Rough figures, taken from calculations and perturbed at random

[approximate HSE06] baddeleyite-type HfO2, Al_Hf-V_O pair (remark: the host may rearrange around Al_Hf(+1)): binding energy at E_F = the host's own trapped hole's level = 0.59 eV
[approximate HSE06] 3C-SiC, P-on-Si substitution and an extra H atom between lattice sites side by side: complex binding energy with E_F at mid-gap = -0.3 eV
[approximate HSE06] tetragonal SrTiO3, nearest-neighbour pair of a vacancy on the O sublattice and Al occupying one Ti site (remark: sensitive to the host's soft mode; the perfect host can distort, which the reference lacks): binding energy for E_F pinned at the conduction band's bottom = 0.1 eV
[approximate HSE06] α-Al2O3, Hf_Al-V_Al complex (remark: v_Al can rearrange into a lower defect): pair binding energy (Hf_Al(+1) + v_Al(-1) → Hf_Al–v_Al(0)) = 1.68 eV
[approximate HSE06] rutile SnO2 (space group P42/mnm), 1NN complex of the F_O substitutional defect with a vacancy left by a missing Sn atom (remark: F_O–v_Sn can rearrange into a lower defect; v_Sn(-4) may not be converged; v_Sn can rearrange into a lower defect): binding energy (positive if they attract) (F_O(+1) + v_Sn(-4) → F_O–v_Sn(-3)) = 2.99 eV
[approximate HSE06] cubic BN, O on N's site next to a vacancy of N (remark: O_N–v_N can rearrange into a lower defect; v_N can rearrange into a lower defect): Fermi-level-dependent binding energy at the conduction band's bottom = 2.17 eV
[approximate HSE06] alpha-Ge, single Al atom replacing Ge in the first coordination shell of Sn occupying one Ge site: pair binding energy for a Fermi level at mid-gap = 0.06 eV
[approximate HSE06] wurtzite GaN, Zn replacing a Ga atom paired with a Ga vacancy (remark: Zn_Ga–v_Ga(0) can rearrange into a lower defect; the host may rearrange around Zn_Ga–v_Ga(0); Zn_Ga–v_Ga can rearrange into a lower defect): E_B (neutral) = 0.91 eV
[approximate HSE06] monoclinic ZrO2, F substituting for O as a nearest neighbour of a vacancy on the Zr sublattice (remark: the host may rearrange around F_O–v_Zr(+1); F_O–v_Zr can rearrange into a lower defect; the host may rearrange around v_Zr(0); v_Zr can rearrange into a lower defect): stabilization energy of the pair in F_O(+1) + v_Zr(0) → F_O–v_Zr(+1) = 0.46 eV
[approximate HSE06] InGaZnO4 (space group P2/m), complex of one Al atom in place of a host Ga atom and a vacant Zn site at nearest-neighbour separation, an ordered alloy (remark: Al_Ga–v_Zn can rearrange into a lower defect): binding energy for E_F pinned at the conduction band's bottom = -0.53 eV
[approximate HSE06] ZB GaAs, nearest-neighbor pair of a vacancy on the As site and Ga at an As site (remark: Ga_As–v_As can rearrange into a lower defect; v_As can rearrange into a lower defect): binding energy (positive if they attract) (between neutral defects) = 1.12 eV
[approximate HSE06] hexagonal La2O3, H interstitial beside Ge on the La site: binding energy (positive if they attract) (Ge_La(+1) + H_i(+1) → Ge_La–H_i(+2)) = 0.95 eV
[approximate HSE06] cubic InP (space group F-43m), complex of a silicon atom occupying an indium site and a phosphorus vacancy: binding energy (positive if they attract) (Si_In(+1) + v_P(-1) → Si_In–v_P(0)) = 0.48 eV
[approximate HSE06] silicon, vacant Si site immediately neighbouring the Se_Si substitutional defect: binding energy for Se_Si(0) + v_Si(-1) → Se_Si–v_Si(-1) = 2.76 eV
[approximate HSE06] rutile GeO2, N substituting for O in the first coordination shell of a single Si atom replacing Ge (remark: N_O–Si_Ge(+4) has rearranged away from the named sites; the host may rearrange around N_O(+4)): binding energy associated with N_O(+4) + Si_Ge(0) → N_O–Si_Ge(+4) = 1.67 eV
[approximate HSE06] alpha-quartz SiO2 (space group P3221), F_O-Hf_Si complex: pair binding energy for a Fermi level at mid-gap = 1.29 eV